Machine-learning estimates, not calculations

- wurtzite AlN, Ar_int in charge state 0: estimated r2SCAN kinetic barrier to long-range diffusion 0.98 eV
- TiC (space group Fm-3m), S_C–V_C pair, rock-salt: surrogate r2SCAN migration enthalpy 4.37 eV
- alpha-quartz SiO2 (space group P3221), Be_Si-Zr_Si pair: ML-HSE06 (remark: shallow levels aren't counted) E_C − ε(0/-1) 5.12 eV
- ZnO (space group P63mc), +2 state of interstitial Ru, wurtzite: ML-estimated HSE06 migration barrier 1.42 eV
- HfO2 (space group P21/c), Cd migration by the interstitial mechanism, monoclinic, charge 0: ML-r2SCAN long-range migration barrier 2.23 eV
- bixbyite Sc2O3, Ge on interstitial sites in the +4 charge state: surrogate r2SCAN energy barrier for diffusion (excluding formation) 2.05 eV
- 4H-CSi, vacancy-assisted diffusion of substitutional vanadium on carbon sites, neutral charge state: estimated r2SCAN migration barrier 4.5 eV
- rock-salt MgO, single Sc atom replacing Mg and the In_Mg substitutional defect side by side: estimated HSE06 binding energy associated with In_Mg(0) + Sc_Mg(0) → In_Mg–Sc_Mg(0) 0.4 eV
- zinc-blende GaAs (space group F-43m), C_Ga-In_Ga complex: surrogate HSE06 binding energy of the neutral pair 0.16 eV
- crystalline InGaZnO4, with Ga and Zn ordered in rows, K on Zn's site next to Sn on In's site: ML-HSE06 (remark: shallow levels aren't counted) thermodynamic charge transition level (+1/0) from the valence band 0.47 eV
- beta-Si3N4, tantalum replacing a silicon atom beside phosphorus replacing a silicon atom: surrogate HSE06 association energy for P_Si(-1) + Ta_Si(+1) → P_Si–Ta_Si(0) 1.77 eV
- zinc-blende ZnTe, nearest-neighbor pair of antimony substituting for zinc and lithium replacing a zinc atom: ML-predicted HSE06 energy gain upon Li_Zn(-1) + Sb_Zn(-1) → Li_Zn–Sb_Zn(-2) -0.19 eV
- cubic diamond (C), complex of vanadium in an interstitial position and the C self-interstitial: surrogate HSE06 (remark: shallow levels aren't counted) ε(2+/1+) − Ev 0.55 eV
- hafnon, HfSiO4, Sr replacing a Si atom next to a Si_i interstitial: surrogate HSE06 energy released by the reaction Sr_Si(-1) + Si_i(+4) → Sr_Si–Si_i(+3) 3.6 eV
- beta-Ga2O3 (space group C2/m), Cl_O-Li_Ga complex: surrogate HSE06 fixed-charge binding energy for Cl_O(+1) + Li_Ga(-1) → Cl_O–Li_Ga(0) 1.39 eV
- Si2N2O (space group Cmc21), nearest-neighbor pair of W on the Si site and Ag substituting for Si: surrogate HSE06 (remark: shallow levels aren't counted) transition level above valence band (-2/-3) 4.75 eV
- TiO2, Pt in interstitial configuration [0], anatase: ML-r2SCAN long-range migration barrier 1.15 eV
- Al2O3, +1 state of Mo(i), corundum: ML-r2SCAN hopping barrier for long-range diffusion 2.92 eV
- monoclinic ZrO2, Zr_i defect as a nearest neighbour of a single Nb atom replacing Zr: ML-estimated HSE06 (remark: shallow levels aren't counted) transition level above valence band (+3/+2) 3.4 eV
- BeO, interstitial As in the +1 charge state, wurtzite: ML-estimated HSE06 activation energy for migration 1.24 eV
- silicon, complex of Pt substituting for Si and a Ni interstitial: estimated HSE06 (remark: shallow levels aren't counted) ε(0/-1) referenced to the valence band edge 0.82 eV
- 2H-WS2 (space group P63/mmc), first-neighbour pair formed by Si substituting for S and Se on the S sublattice: ML-predicted HSE06 equilibrium binding energy at the conduction band's bottom -0.02 eV
- rhombohedral LaAlO3, complex of a C atom occupying an O site and Hf in place of one Al atom: ML-predicted HSE06 binding energy (positive if they attract) (Fermi level at the conduction band's bottom) 0.69 eV
- α-CaF2, Al on Ca's site next to interstitial F: surrogate HSE06 (remark: shallow levels aren't counted) ε(+1/0) − E_V 1.32 eV
- rutile SnO2, N_O-P_O pair: ML-estimated HSE06 binding energy of the +5 complex 1.98 eV
- diamond-cubic Ge (space group Fd-3m), Ag occupying one Ge site adjacent to As occupying one Ge site: ML-estimated HSE06 binding energy (positive if they attract) (Ag_Ge(-2) + As_Ge(+1) → Ag_Ge–As_Ge(-1)) 1.01 eV
- α-quartz GeO2 (space group P3121), cadmium replacing a germanium atom next to silicon in place of one germanium atom: ML-estimated HSE06 binding energy (attraction positive) for Cd_Ge(-2) + Si_Ge(0) → Cd_Ge–Si_Ge(-2) 0.22 eV
- wurtzite GaN (space group P63mc), single Al atom replacing Ga in the first coordination shell of one Hf atom in place of a host Ga atom: ML-HSE06 binding energy of the +1 complex 0.02 eV
- cubic Y2O3, Zn atom occupying an Y site beside Mg in place of one Y atom: ML-predicted HSE06 (remark: shallow levels aren't counted) energy of the -1/-2 transition below the conduction band bottom 4.15 eV
- bixbyite In2O3 (space group Ia-3), Ba on the In site next to a Zr atom occupying an In site: surrogate HSE06 (remark: shallow levels aren't counted) energy of the +2/+1 transition above the valence band top 0.21 eV
- zinc-blende CdTe (space group F-43m), vacancy left by a missing Cd atom adjacent to K at a site normally held by Cd: ML-predicted HSE06 binding energy for K_Cd(-1) + v_Cd(0) + h⁺ → K_Cd–v_Cd(0) 0.75 eV
- Hf0.5Zr0.5O2 in hafnia's polar orthorhombic form, with Hf and Zr in alternate (001) planes, Cu on the Zr sublattice with Te occupying one O site as its nearest neighbour: surrogate HSE06 (remark: shallow levels aren't counted) +3/+1 charge-state transition energy above the VBM 1.64 eV